Machine-learning estimates, not calculations

Q: What does ML-estimated HSE06 give for substitutional C on the Al site paired with the Ga_Al substitutional defect at nearest-neighbour distance in θ-Al2O3 (remark: shallow levels aren't counted)?
A: The thermodynamic charge transition level (-1/-2) from the valence band is 6.09 eV.

Q: What does ML-estimated HSE06 give for an Y_Be substitution paired with an extra, interstitial sodium atom in wurtzite BeO (remark: shallow levels aren't counted)?
A: The 0/-2 ionization level above the VBM is 8.97 eV.